Within ML-r²SCAN+rVV10, Tl2GaAlTe4 (I-42m, tetragonal) is found to have an E_f of -0.5 eV/atom.